# Estimates from a network trained on simulations for materials that may not exist (not first-principles results)

amorphous Y0.89B0.11O1.5 / ML-DFT-r2SCAN (remark: a learned potential made the glass) / static dielectric constant: 17.3
H22C22Br3N3O14 (0 1 0) (space group P-1, No. 2), from the bulk band edges / ML-r2SCAN+rVV10 / ionization potential: 6.13 eV
Bi2TeO6 (space group R3, No. 146) / ML-DFT-r2SCAN (remark: without LO-TO splitting) / highest zone-center phonon: 734 cm-1
amorphous Ge17Sb23Se28Te32 / ML-DFT-HSE06 (remark: a learned potential made the glass) / predicted gap without tail states: 1.55 eV
F-43m ZnS(110) on Pnma LaYO3(110) / ML-r2SCAN+rVV10 with HSE06 band edges / valence offset (film less substrate): 1.05 eV
amorphous B46Zn34La20 oxide / ML-r2SCAN with HSE06's shift (remark: a learned potential made the glass; this method failed a lab check) / predicted Tauc gap: 5.13 eV
Fm-3m TiN(100) on R-3m B6P(01-12) / ML-r2SCAN+rVV10 with HSE06 band edges (remark: this method failed a lab check) / electron barrier: 1.53 eV
amorphous W0.53Lu0.22La0.21Hf0.04O2.315 / ML-r2SCAN+rVV10 (remark: a learned potential made the glass) / formation energy: -2.88 eV/atom
ordered ZnGe0.5Si0.5P2 (space group I-4, No. 82), Ge_Zn center / ML-DFT-HSE06 (remark: further charges may be stable) / transition level above valence band (+1/0): 1.52 eV
amorphous Ti0.81Al0.19O1.905 / ML-r2SCAN+rVV10 (remark: a learned potential made the glass) / density: 3.81 g/cm³
HfIr3 on a GaN(000-1) substrate / ML-r2SCAN with HSE06 band edges (remark: this method failed a lab check) / electron barrier: 1.43 eV
amorphous SiO2/HfO2 gate stack with 50% Lu–50% Zr oxide dipole layer / ML-DFT-r2SCAN (remark: a learned potential made the glass; this method failed a lab check; the HfO2 is largely crystalline) / threshold shift: -0.143 V
amorphous Zr0.84Sc0.16OxNy (N/(N+O) = 0.13) / ML-r2SCAN+rVV10 (remark: a learned potential made the glass) / formation energy: -3.40 eV/atom
Na3SbO (space group Pnnm, No. 58), neutral Va_O center, μ_O at the O-rich limit / ML-DFT-r2SCAN / formation energy: 4.84 eV
amorphous Si0.7Al0.3O1.85 on AlGaAs2 / ML-r2SCAN with hybrid band edges (remark: a learned potential made the glass; this method failed a lab check) / electron barrier: 2.66 eV
NaCo2O4 (space group P21/m, No. 11) / ML-r2SCAN+U / electron effective mass: 5.4 m_e
WB2O6 (1 0 3) (space group Pmn21, No. 31) / ML-DFT-r2SCAN / ionization potential: 8.29 eV
PbZr7O16 (1 0 0) (space group P-1, No. 2), from the bulk band edges / ML-DFT-HSE06 / ionization potential: 7.30 eV
ordered Hg0.5Cd0.5Te0.25S0.75 (space group Cmm2, No. 35) / ML-DFT-r2SCAN / hole mass: 0.67 m_e
CaSiAs2 (space group I-42d, No. 122) / ML-G0W0 with spin-orbit coupling / predicted band gap: 1.78 eV
TlPdF4 (space group P21/c, No. 14) / ML-DFT-r2SCAN / electron effective mass: 2.24 m_e
Cr2ZrCN2 (01-12) (space group P-3m1, No. 164) / ML-DFT-r2SCAN / work function: 3.43 eV
amorphous Ge0.8Bi0.2O1.9 / ML-r2SCAN+rVV10 (remark: a learned potential made the glass) / density: 4.78 g/cm³
amorphous Hf0.6P0.4O2.2 on InGaAs2 / ML-r2SCAN with hybrid band edges (remark: a learned potential made the glass; this method failed a lab check) / electron barrier: 3.78 eV